Estimates for ideal, clean interfaces

zircon-type GdVO₄ (110) grown on hexagonal K₃Bi (0001); surrogate r2SCAN+rVV10; ideal work of separation (W_sep) 0.85 J/m^2
tetragonal TiAl₃ (101) grown on rock-salt KI (110); surrogate r2SCAN+rVV10 (remark: this method failed a lab check: work of separation); ideal work of separation (W_sep) 0.47 J/m^2
hexagonal Ti (10-11) grown on monoclinic CaGa₄O₇ (110); surrogate r2SCAN+rVV10 (remark: this method failed a lab check: work of separation); ideal work of separation (W_sep) 3.25 J/m^2
F-43m SiC(110) on Cmcm La3TaO7(110); surrogate r2SCAN+rVV10; ideal work of separation (W_sep) 1.75 J/m^2
Pm-3m LaSn3(100) on Fm-3m ThSe(100); surrogate r2SCAN+rVV10; ideal work of separation (W_sep) 1.5 J/m^2
tetragonal GeO₂ (110) grown on cubic RbAu (110); surrogate r2SCAN+rVV10; ideal work of separation (W_sep) 0.74 J/m^2
tetragonal SnO (001) grown on cubic Ar (111); surrogate r2SCAN+rVV10; ideal work of separation (W_sep) 0.1 J/m^2
Im-3m Cr(110) on Pnnm PtGe2(110); surrogate r2SCAN+rVV10; ideal work of separation (W_sep) 2.87 J/m^2
cubic KBr (100) grown on antiperovskite K₃AuO (100); surrogate r2SCAN+rVV10; ideal work of separation (W_sep) 0.21 J/m^2
C15 YNi₂ (100) grown on cubic BP (110); surrogate r2SCAN+rVV10 (remark: this method failed a lab check: work of separation); ideal work of separation (W_sep) 2.78 J/m^2
Fm-3m Ir(100) on P42/mnm MgH2(110); surrogate r2SCAN+rVV10 (remark: this method failed a lab check: work of separation); ideal work of separation (W_sep) 3.08 J/m^2
rock-salt LaBi (100) grown on tetragonal Ca₂ZnN₂ (001); surrogate r2SCAN+rVV10 (remark: this method failed a lab check: work of separation); ideal work of separation (W_sep) 0.67 J/m^2
Cmcm ZrSi2(010) on P-6m2 TaN(10-11); surrogate r2SCAN+rVV10; ideal work of separation (W_sep) 4.39 J/m^2
rhombohedral LiNbO₃ (11-20) grown on tetragonal Sr₄P₂O (101); surrogate r2SCAN+rVV10; ideal work of separation (W_sep) 1.19 J/m^2
orthorhombic ScGe (001) grown on L-Mg₂NF (100); surrogate r2SCAN+rVV10 (remark: this method failed a lab check: work of separation); ideal work of separation (W_sep) 1.42 J/m^2
orthorhombic W₂C (101) grown on 4H-CdBr₂ (0001); surrogate r2SCAN+rVV10 (remark: this method failed a lab check: work of separation); ideal work of separation (W_sep) 0.69 J/m^2